Neural-network predictions for materials that may not exist:

Compound  Symmetry  System  Theory  E_vac − E_VBM [eV]
LaAuOS  #4  (10-1) surface plane  ML-r2SCAN  5.05
Ga16WTe8S31  #8  (001) surface plane  ML-r2SCAN  5.07
BaMnTaN3  #14  (010) surface plane  ML-r2SCAN  2.57
YGaO3  #185  (11-20) surface plane  ML-r2SCAN+rVV10  6.18